Values estimated by a neural network for real and hypothetical materials (not first-principles results):

| Compound | Theory | Remark | Electron injection barrier [eV] |
|---|---|---|---|
| La$_3$In/3C-SiC (110) metal-semiconductor junction | ML-r2SCAN with HSE06 band edges | this method failed a lab check | 0.7 |
| Au$_3$Zn/InGaP$_2$ (110) metal-semiconductor junction | ML-r2SCAN with HSE06 band edges | this method failed a lab check | 1.1 |
| Sc2Pt on H-terminated diamond(001) | ML-r2SCAN with HSE06 band edges | this method failed a lab check | 4.3 |
| Ag$_3$In/Ge (110) metal-semiconductor junction | ML-r2SCAN with HSE06 band edges | this method failed a lab check | 0.7 |